Ba7Mo2Pt3O19(010) surface [C2221], from the bulk band edges by ML-DFT-HSE06 => E_vac − E_VBM 4.46 eV
Ca3SO6(100) surface [Pmmm], from the bulk band edges by ML-DFT-HSE06 => E_vac − E_VBM 6.46 eV
H14C7BrClO3(110) surface [Pnnm], from the bulk band edges by ML-DFT-HSE06 => E_vac − E_VBM 6.83 eV
SrFe(SbO4)F2(010) surface [P21/c], from the bulk band edges by ML-DFT-HSE06 => E_vac − E_VBM 7.20 eV
KLi3Cr2F10 [P1], (102) surface, from the bulk band edges by ML-DFT-HSE06 => E_vac − E_VBM 8.21 eV
Rb2Ga2As2O7(10-10) surface [P-3m1], from the bulk band edges by ML-DFT-r2SCAN => E_vac − E_VBM 5.53 eV
ordered Hg0.2Mg0.8Te(001) surface [I-4m2], from the bulk band edges by ML-DFT-r2SCAN => E_vac − E_VBM 5.65 eV
CrC2O4F6(0001) surface [R-3m], from the bulk band edges by ML-DFT-HSE06 => E_vac − E_VBM 9.92 eV
SrCuNb2O7 [Pnma], (100) surface, from the bulk band edges by ML-DFT-HSE06 => E_vac − E_VBM 7.21 eV
KAuO(101) surface [I4/mmm], from the bulk band edges by ML-DFT-HSE06 => E_vac − E_VBM 3.76 eV
AuInGa14O24 [P1], (001) surface, from the bulk band edges by ML-DFT-r2SCAN => E_vac − E_VBM 7.47 eV
ZnPb2O4F4(001) surface [C2/m], from the bulk band edges by ML-DFT-HSE06 => E_vac − E_VBM 8.03 eV